{"compound": "monoclinic Al₂CoGe₂", "space_group": "C2/m, monoclinic", "method": "ML-r2SCAN", "reflectance at 650 nm [%]": 55.5}
{"compound": "orthorhombic NbZr₂Si₆", "space_group": "C222, orthorhombic", "method": "ML-r2SCAN", "reflectance at 650 nm [%]": 49.2}
{"compound": "Zr2CoAg", "space_group": "P-6m2", "method": "ML-r2SCAN", "reflectance at 650 nm [%]": 55.4}
{"compound": "monoclinic CdAl₁₅Sc₃O₁₈F", "space_group": "P2₁/m, monoclinic", "method": "ML-r2SCAN", "reflectance at 650 nm [%]": 30.8}
{"compound": "tetragonal RhRu₃Y₂As₄", "space_group": "P-4m2, tetragonal", "method": "ML-r2SCAN", "reflectance at 650 nm [%]": 48.8}
{"compound": "trigonal AgAl₆TmBa", "space_group": "P3m1, trigonal", "method": "ML-r2SCAN", "reflectance at 650 nm [%]": 62.4}
{"compound": "tetragonal LaRhNbSc", "space_group": "P4mm, tetragonal", "method": "ML-r2SCAN", "reflectance at 650 nm [%]": 60.7}
{"compound": "tetragonal AuPt₃Pd₃IrZn₄Al₄", "space_group": "P4mm, tetragonal", "method": "ML-r2SCAN", "reflectance at 650 nm [%]": 65.3}
{"compound": "trigonal PdRh₂Mg₃", "space_group": "P-3m1, trigonal", "method": "ML-r2SCAN", "reflectance at 650 nm [%]": 61.8}
{"compound": "tetragonal AgCu₃", "space_group": "P4/mbm, tetragonal", "method": "ML-r2SCAN", "reflectance at 650 nm [%]": 77.7}
{"compound": "hexagonal ZnRh₂Ca₃Sc₃", "space_group": "P-62m, hexagonal", "method": "ML-r2SCAN", "reflectance at 650 nm [%]": 54.9}
{"compound": "MnPd8Cu2", "space_group": "C2/m", "method": "ML-r2SCAN", "reflectance at 650 nm [%]": 66.9}